TiSb (P4/mmm), (113) surface
functional: ML-RPBE
adsorption energy of atomic nitrogen at the GGA-RPBE level: -1.45 eV

tetragonal ordered Mg0.5Zn2.5Ga4 (I-4, #82), (100) face
functional: ML-RPBE
DFT-RPBE OOH adsorption energy: 2.86 eV

orthorhombic ordered Ta0.2Nb0.8N (Immm, #71), (103) face
functional: ML-RPBE
adsorption energy of atomic carbon at the GGA-RPBE level: 2.37 eV

triclinic Mn2VIn2Ga3Fe4 (P-1, #2), (010) face
functional: ML-RPBE
adsorption energy of atomic nitrogen at the GGA-RPBE level: -0.31 eV